Values estimated by a neural network for possibly hypothetical materials (not simulated directly).

* amorphous Fe52Si24P15B9 oxide: ML-DFT-r2SCAN (remark: a learned potential made the glass) DC dielectric constant 7.44